These calculated values have been blurred a little, so none is exact

formula	case	method	binding energy evaluated at mid-gap [eV]
monoclinic HfO2	nearest-neighbour configuration of the Zr_Hf substitutional defect and the Mg-on-Hf substitution	approximate HSE06	-0.02